These calculated values have been blurred a little, so none is exact

Q: What does approximate DFT-r2SCAN give for migration of the hafnium interstitial in zincblende BN in F-43m (+2 charge state)?
A: The Em (3D) is 3.63 eV.

Q: What does approximate DFT-HSE06 give for v_S–N_S in 2H-WS2?
A: The binding energy of the complex (positive means attraction) for (N_S–v_S)⁻¹ formed from N_S⁻¹ + v_S⁰ is 0.03 eV.

Task: estimate the approximate DFT-HSE06 result for F on O's site next to a vacancy of O in α-Al2O3 in R-3c.
Answer: binding energy of the complex (positive means attraction) for (F_O–v_O)⁺² formed from F_O⁺¹ + v_O⁺¹ -0.45 eV

Task: estimate the approximate DFT-HSE06 result for La on Hf's site next to W on Hf's site in monoclinic HfO2 in P21/c.
Answer: binding energy of the complex (positive means attraction) for (La_Hf–W_Hf)⁺² formed from La_Hf⁰ + W_Hf⁺² 0.56 eV